{"compound": "In2AsP(001)–PtPb4 interface", "method": "ML-r2SCAN with HSE06 band edges", "remark": "this method failed a lab check", "electron barrier [eV]": 0.1}
{"compound": "PdCoO2 on 3C-SiC(110)", "method": "ML-r2SCAN with HSE06 band edges", "remark": "this method failed a lab check", "electron barrier [eV]": 0.4}
{"compound": "6H-SiC(0001)–ScNi2 interface", "method": "ML-r2SCAN with HSE06 band edges", "remark": "this method failed a lab check", "electron barrier [eV]": 1.2}
{"compound": "F-terminated diamond(110)–Ni3Si interface", "method": "ML-r2SCAN with HSE06 band edges", "remark": "this method failed a lab check", "electron barrier [eV]": 1.1}